Surrogate-model predictions

Fd-3m YIr2(111) on P6/mmm HfB2(0001) by ML-estimated r2SCAN+rVV10 => work of separation 5.31 J/m²
CoAl (110) deposited on FeB-structured TiB (210) by ML-estimated r2SCAN+rVV10 (remark: this method has passed no lab check, and failed one on pairs that react) => work of separation 4.46 J/m²
In (101) deposited on CoO-terminated delafossite-structured PtCoO2 (01−11) by ML-estimated r2SCAN+rVV10 (remark: this method has passed no lab check, and failed one on pairs that react) => work of separation 2.05 J/m²
hexagonal Sr (0001)/hexagonal VB2 (10-12) by ML-estimated r2SCAN+rVV10 => work of separation 2.36 J/m²
cubic SrF2 (110)/cubic CsPbBr3 (110) by ML-estimated r2SCAN+rVV10 => work of separation 0.38 J/m²
face-centered cubic Ni (111)/trigonal ZrTe2 (0001) by ML-estimated r2SCAN+rVV10 => work of separation 1.43 J/m²
AlB2-type YSi2 (11-20)/α-Ta (111) by ML-estimated r2SCAN+rVV10 => work of separation 3.35 J/m²
tetragonal Y2BiO2 (103)/orthorhombic LaAsTe (001) by ML-estimated r2SCAN+rVV10 (remark: this method failed a lab check: work of separation) => work of separation 0.93 J/m²
hexagonal LaCu2 (10-10)/hexagonal Mg (10-10) by ML-estimated r2SCAN+rVV10 => work of separation 2.15 J/m²
monoclinic Nb2Se (001)/cubic NdSe (100) by ML-estimated r2SCAN+rVV10 => work of separation 1.14 J/m²
CsCl-type NdHg (111)/monoclinic NbAs2 (20-1) by ML-estimated r2SCAN+rVV10 => work of separation 2.22 J/m²
tetragonal SrMoO4 (001)/cubic YN (100) by ML-estimated r2SCAN+rVV10 => work of separation 0.72 J/m²